ML-r2SCAN+rVV10 predicts that hexagonal In4Se3Si in No. 186 has a shear modulus G of 15.8 GPa.
ML-DFT (r2SCAN) predicts that hexagonal Mn5Ge3N in No. 193 has a bulk modulus B of 102 GPa.
ML-r2SCAN+U predicts that SrMoF6 in P312 (remark: without LO-TO splitting) has a highest-frequency Γ mode without LO–TO splitting of 605 cm⁻¹.
ML-hybrid DFT (HSE06) predicts that trigonal BaPb2O3 in No. 147 has a predicted electronic band gap of 2.98 eV.
ML-r2SCAN with HSE06's shift predicts that melt-quenched amorphous Ti0.56Hf0.2Al0.16Sc0.08Ox (remark: a learned potential made the glass; this method failed a lab check) has a predicted E_Tauc of 4.19 eV.
ML-r2SCAN+rVV10 with HSE06 band edges predicts that tetragonal BaWO4(112) with a monoclinic Ta2O5(100) overlayer has a barrier height for holes going from Ta2O5 to BaWO4 of 0.36 eV.
ML-r2SCAN+rVV10 gives W(110) in contact with ScB2(10−11) (remark: this method failed a lab check) an interface separation energy of 4.17 J m-2.
ML-DFT (r2SCAN) predicts that a dilute Ga solute in P in Fm-3m has an impurity solution energy relative to its pure element of 0.04 eV.